Machine-learning estimates, not calculations

Calculations on a Cr_C-H_i pair in 4H-SiC with ML-hybrid DFT (HSE06) yield a pairing energy (isolated defects minus complex) for (Cr_C–H_i)^{×} formed from Cr_C^{•} + H_i′ of 1.57 eV.
With ML-predicted hybrid DFT (HSE06), we obtain for Nb on Hf's site next to interstitial F in HfO2 (Pca21) a pairing energy (isolated defects minus complex) for (Nb_Hf–F_i)′′′ formed from Nb_Hf′′ + F_i′ of 0.06 eV.
With estimated hybrid DFT (HSE06), we obtain for a Hf_Al-P_O pair in alpha-Al2O3 a pairing energy (isolated defects minus complex) for (Hf_Al–P_O)′ formed from Hf_Al^{×} + P_O′ of 0.6 eV.
With ML-estimated hybrid DFT (HSE06), we obtain for a Te_As-N_i pair in zinc-blende GaAs a pairing energy (isolated defects minus complex) for (Te_As–N_i)^{×} formed from Te_As^{•} + N_i′ of 0.57 eV.
With ML-predicted hybrid DFT (HSE06), we obtain for a Ga_Zn-Ta_Ga pair in monoclinic InGaZnO4 (P2/m) (ordered alloy) a pairing energy (isolated defects minus complex) for Fermi energy at the valence band edge of -0.62 eV.
Calculations on an I_O-N_O pair in m-ZrO2 with surrogate hybrid DFT (HSE06) yield a pairing energy (isolated defects minus complex) for neutral defects of 3.75 eV.
Calculations on Li on Si's site next to P on Si's site in alpha-quartz SiO2 (P3221) with ML-estimated hybrid DFT (HSE06) yield a pairing energy (isolated defects minus complex) for Fermi energy at the valence band edge of 0.08 eV.
With surrogate hybrid DFT (HSE06), we obtain for a Sn_B-Na_i pair in cubic BAs a pairing energy (isolated defects minus complex) for (Sn_B–Na_i)^{••} formed from Sn_B^{•} + Na_i^{•} of -0.31 eV.
With ML-hybrid DFT (HSE06), we obtain for a Ga_Zr-P_Zr pair in monoclinic HfZrO4 (Pc) (ordered alloy) a pairing energy (isolated defects minus complex) for (Ga_Zr–P_Zr)′′′′ formed from Ga_Zr′ + P_Zr′′′ of 0.05 eV.
Calculations on a Cd_Si-Nb_Hf pair in tetragonal HfSiO4 (I41/amd) with surrogate hybrid DFT (HSE06) yield a pairing energy (isolated defects minus complex) for (Cd_Si–Nb_Hf)^{×} formed from Cd_Si′ + Nb_Hf^{•} of 0.86 eV.
With surrogate hybrid DFT (HSE06), we obtain for Sn on C's site next to interstitial Fe in C (Fd-3m) a pairing energy (isolated defects minus complex) for (Sn_C–Fe_i)^{•} formed from Sn_C^{×} + Fe_i^{•} of 0.28 eV.
With ML-estimated hybrid DFT (HSE06), we obtain for a Ba_Be-Cr_i pair in alpha-BeO a pairing energy (isolated defects minus complex) for (Ba_Be–Cr_i)^{×} formed from Ba_Be^{×} + Cr_i^{×} of 0.79 eV.